formula	space group	case	method	remark	result
MgRh2Pd	P4/mmm	-	ML-DFT-r2SCAN	-	estimated band gap including spin-orbit coupling 0.0 eV
Hf2Ru2Si3	Cmcm	-	ML-DFT-r2SCAN	-	bulk modulus (K) 200 GPa
La2TiZnSb2O2	P-4m2	-	ML-DFT-r2SCAN	-	DOS(E_F) 0.32 per eV per atom
C3H10I3NO3Pb	C2	-	ML-r2SCAN+rVV10	-	band gap pressure coefficient -67 meV/GPa
Y2PtBa4	P-4m2	-	ML-r2SCAN+rVV10	-	C66 9 GPa
LiTaO2F2	P21	O-on-F antisite defect, under the most favorable growth conditions for the defect	ML-r2SCAN with HSE06 band edges	further charges may be stable	formation energy at the VBM for charge state +1 0.3 eV
Se17H18N2O	P21	-	ML-r2SCAN+rVV10 shifted to the HSE06 gap	-	α_dir(589 nm) 0 per μm
Ir (111) in contact with VSi-terminated A15-type V3Si (001)	-	-	ML-r2SCAN+rVV10	-	interfacial distance 1.9 Å